Estimates for ideal, clean interfaces

Within ML-predicted r2SCAN+rVV10, Fd-3m Ag2MoO4 (111) covered by R-3m RbLaO2 (0001) is found to have an interface separation energy of 0.5 J/m^2.
Within ML-predicted r2SCAN+rVV10, Pnma Cr3C2(001) on Cmcm TaB(111) is found to have an interface separation energy of 4.9 J/m^2.
Within ML-predicted r2SCAN+rVV10, Fm-3m BaF2 (111) covered by Cmcm Pd3S (110) (remark: this method failed a lab check: work of separation) is found to have an interface separation energy of 0.5 J/m^2.
F-43m BeTe (111)B covered by P6_3/mmc Ti2AlC (0001) was studied in ML-predicted r2SCAN+rVV10 (remark: this method failed a lab check: work of separation), where its interface separation energy equals 2.3 J/m^2.